Machine-learning estimates (not calculations).

| Crystal | Space group | System | Method | Remark | Result |
|---|---|---|---|---|---|
| monoclinic UBaTe4 | C2/m | - | ML-r²SCAN+rVV10 | - | estimated band gap 0.00 eV |
| orthorhombic PtPdCr2 | Cmmm | - | ML-r2SCAN | - | estimated band gap 0.00 eV |
| rhombohedral SnCa2Li6S6 | R-3 | - | ML-r2SCAN | without LO-TO splitting | top optical phonon 393 cm-1 |
| orthorhombic BeAlBMo3N2O10 | Pmc21 | - | ML-r2SCAN | - | mean electron mass 2.22 m_e |
| CdTe | F-43m | Li on Cd's site | ML-r²SCAN+rVV10 with HSE06 band edges | further charges may be stable | transition level above valence band (0/-1) 0.06 eV |
| amorphous Ga–Ge–As–Se (15 at.% Ga, 23 at.% Ge, 21 at.% As and 41 at.% Se) | - | - | ML-HSE06 | a learned potential made the glass | estimated gap without tail states 1.92 eV |
| triclinic SnCa7Sr6P4N6 | P-1 | (001) surface plane | ML-r²SCAN+rVV10 | - | ionization energy 2.25 eV |
| rhombohedral Au2SiSb | R-3m | - | ML-r²SCAN+rVV10 | - | bulk modulus 110 GPa |